Estimated by a model fitted to DFT

Within surrogate r2SCAN+rVV10, a film of LaSn₃(100) on trigonal SiO₂(101̄1) (remark: this method failed a lab check: work of separation) is found to have a work of separation (WoS) of 2.21 J/m².

Fm-3m Co2MnSi(211) on P-3m1 Nd2O3(0001) was studied in surrogate r2SCAN+rVV10 (remark: this method failed a lab check: work of separation), where its work of separation (WoS) equals 1.56 J/m².

P4/nmm ZrSiSe(001) on P42/mnm RuO2(110) was studied in surrogate r2SCAN+rVV10, where its work of separation (WoS) equals 0.44 J/m².

a film of Pt₃Si(101̄) on Ba₂MgWO₆(110) was studied in surrogate r2SCAN+rVV10 (remark: this method failed a lab check: work of separation), where its work of separation (WoS) equals 1.39 J/m².

a film of Zr₂InN(0001) on CrB(010) was studied in surrogate r2SCAN+rVV10, where its work of separation (WoS) equals 5.14 J/m².

a film of α-W(100) on Co₂B(211) was studied in surrogate r2SCAN+rVV10, where its work of separation (WoS) equals 5.66 J/m².

Within surrogate r2SCAN+rVV10, a film of NbP(101) on CdCN₂(112̄0) (remark: this method failed a lab check: work of separation) is found to have a work of separation (WoS) of 1.25 J/m².

a film of LiTa₃O₈(010) on YN(100) was studied in surrogate r2SCAN+rVV10, where its work of separation (WoS) equals 1.84 J/m².

a film of Zr(0001) on Ti(101̄0) was studied in surrogate r2SCAN+rVV10, where its work of separation (WoS) equals 3.87 J/m².

a film of Cu₃Ge(001) on Sr₂Ru₃O₁₀(100) was studied in surrogate r2SCAN+rVV10, where its work of separation (WoS) equals 1.34 J/m².

Pm-3m LaPb3(110) on R-3m LiCoO2(0001) was studied in surrogate r2SCAN+rVV10 (remark: this method failed a lab check: work of separation), where its work of separation (WoS) equals 1.24 J/m².

Within surrogate r2SCAN+rVV10, a film of Ra(110) on TbHg(111) is found to have a work of separation (WoS) of 1.26 J/m².

a film of PdAs₂(111) on InP(111)B was studied in surrogate r2SCAN+rVV10 (remark: this method failed a lab check: work of separation), where its work of separation (WoS) equals 1.77 J/m².

a film of Nb(110) on YGe₃(001) was studied in surrogate r2SCAN+rVV10, where its work of separation (WoS) equals 3.04 J/m².

a film of Ta₃B₂(110) on Ni₃P(100) was studied in surrogate r2SCAN+rVV10, where its work of separation (WoS) equals 4.86 J/m².

Within surrogate r2SCAN+rVV10, P-3m1 CaCd2P2(0001) on R-3m TlSbTe2(0001) is found to have a work of separation (WoS) of 0.41 J/m².